Predictions of a model fitted to DFT.

ML-r2SCAN+rVV10 with HSE06 band edges predicts that F-43m BP(100) on I-4 Cu2ZnSnS4(100) has an Ev(BP) - Ev(Cu2ZnSnS4) of 0.04 eV.

ML-r²SCAN gives the (102) tetragonal PdPtHg2 surface (P4/mmm, tetragonal) a WF of 4.75 eV.

ML-r2SCAN with HSE06 band edges gives fluorine on the sulfur site (F(S)) in corundum-type indium sulfide (growth conditions giving the lowest defect formation energy) (remark: further charges may be stable) a formation energy for EF in the middle of the band gap of -0.49 eV.

ML-r2SCAN+rVV10 gives Fm-3m NaCl(100) on I-43m Li3NbO4(100) (remark: this method failed a lab check) an ideal work of separation of 0.40 J/m^2.